Calculated results with some random noise added

HfO2 (Pca21), Sc on Hf's site next to Y on Hf's site | approximate hybrid DFT (HSE06) (remark: the host may rearrange around Sc_Hf–Y_Hf(0)) | binding energy (energy cost of separating the pair) for neutral defects 0.99 eV
α-Al₂O₃ (R3̄c, #167), (Mg_Al + Mg_Al) complex | approximate hybrid DFT (HSE06) | binding energy (energy cost of separating the pair) for Mg_Al (q = -1) + Mg_Al (q = 0) ⇌ (Mg_Al-Mg_Al) (q = -1) 0.46 eV
Si, (Sn_Si + Nᵢ) complex | approximate hybrid DFT (HSE06) | binding energy (energy cost of separating the pair) for Sn_Si (q = 0) + Nᵢ (q = 0) ⇌ (Sn_Si-Nᵢ) (q = 0) 0.56 eV
gallium nitride GaN, (v_Ga + Fᵢ) complex | approximate hybrid DFT (HSE06) (remark: v_Ga–F_i(0) can rearrange into a lower defect; v_Ga–F_i can rearrange into a lower defect; F_i can rearrange into a lower defect) | binding energy (energy cost of separating the pair) for neutral defects 2.9 eV